Estimated by a model fitted to DFT

With ML-estimated r²SCAN+rVV10, we obtain for a Pnma CaH2(100)/R-3c GaF3(10-14) junction a work of separation W_sep of 2 J/m².
With ML-estimated r²SCAN+rVV10, we obtain for RuAl(110) on SiO2(0001) (quartz structure) (remark: this method failed a lab check: a work of adhesion's change between two substrates) a work of separation W_sep of 0.3 J/m².
Calculations on a Pnma HfSi(110)/Pbam Ru5Si3(010) junction with ML-estimated r²SCAN+rVV10 yield a work of separation W_sep of 4.4 J/m².
Calculations on a film of Al(111) on Pd2Si(10−11) (Fe2P type) with ML-estimated r²SCAN+rVV10 (remark: this method has passed no lab check, and failed one on pairs that react) yield a work of separation W_sep of 2.7 J/m².
Calculations on P63mc BeO(11-20) on R3m KBrO3(11-20) with ML-estimated r²SCAN+rVV10 yield a work of separation W_sep of 0.6 J/m².
Calculations on a P63/mmc Ti(0001)/Cm ScAl3N4(010) [wurtzite (11-20)] junction with ML-estimated r²SCAN+rVV10 (remark: this method failed a lab check: work of separation) yield a work of separation W_sep of 2.9 J/m².
Calculations on a Pm-3m VTc(110)/Fm-3m Fe3Al(100) junction with ML-estimated r²SCAN+rVV10 yield a work of separation W_sep of 4.6 J/m².
With ML-estimated r²SCAN+rVV10, we obtain for a Pm-3m TlCl(100)/R-3 BaSnF6(10-10) junction a work of separation W_sep of 0.2 J/m².